These calculated values have been blurred a little, so none is exact

| Crystal | Case | Method | Association energy for EF = Ev + Eg/2 (energy released on pairing) [eV] |
|---|---|---|---|
| monoclinic HfO₂ | Zr-F pair (Zr_Hf–F_O) | approximate hybrid DFT (HSE06) | 0.12 |